Task: estimate the ML-r2SCAN+rVV10 result for orthorhombic InBSeTe$_2$ [No. 36] (for T = 300 K).
Answer: isotopically pure lattice thermal conductivity 3.4 W/(m K)

Task: estimate the ML-r2SCAN+rVV10 result for rhombohedral Mg$_4$CaSe$_5$ [No. 160] (for T = 300 K).
Answer: isotopically pure lattice thermal conductivity 11.4 W/(m K)

Q: What does ML-r2SCAN give for orthorhombic InHfSbS$_5$ [No. 62]?
A: The mean lattice thermal conductivity with one isotope of each element at 300 K by the Boltzmann equation in r2SCAN is 1.22 W/(m K).

Q: What does ML-r2SCAN give for triclinic SiRuPb$_2$C$_4$ [No. 1]?
A: The mean lattice thermal conductivity with one isotope of each element at 300 K by the Boltzmann equation in r2SCAN is 16.9 W/(m K).

Task: estimate the ML-r2SCAN result for hexagonal InNb$_3$O$_6$ [No. 182] (for T = 300 K).
Answer: isotopically pure lattice thermal conductivity 11.8 W/(m K)

Task: estimate the ML-r2SCAN+U result for tetragonal CrIrO(PO$_4$) [No. 82] (for T = 300 K).
Answer: isotopically pure lattice thermal conductivity 8.9 W/(m K)

Q: What does ML-r2SCAN give for monoclinic ordered MgGeSb$_{0.5}$P$_{1.5}$ [No. 5] (for T = 300 K)?
A: The isotopically pure lattice thermal conductivity is 12.4 W/(m K).

Q: What does ML-r2SCAN+rVV10 give for monoclinic BaBiAlS$_4$ [No. 11]?
A: The mean lattice thermal conductivity with one isotope of each element at 300 K by the Boltzmann equation in r2SCAN is 0.92 W/(m K).

Q: What does ML-r2SCAN+rVV10 give for tetragonal TlInTe$_2$ (thallium indium telluride) [No. 122] (temperature: 300)?
A: The mean lattice thermal conductivity with one isotope of each element at 300 K by the Boltzmann equation in r2SCAN is 0.40 W/(m K).

Q: What does ML-r2SCAN+U+rVV10 give for MnTl4V2Cl13 [Pmm2] (at 300 K)?
A: The isotopically pure lattice thermal conductivity is 0.43 W/(m K).

Q: What does ML-r2SCAN give for orthorhombic NaBaAs [No. 62] (for T = 300 K)?
A: The isotopically pure lattice thermal conductivity is 1.54 W/(m K).

Task: estimate the ML-r2SCAN result for tetragonal Cs$_6$Rb$_4$Mg$_4$Pb$_6$O$_{15}$ [No. 99].
Answer: mean lattice thermal conductivity with one isotope of each element at 300 K by the Boltzmann equation in r2SCAN 1.09 W/(m K)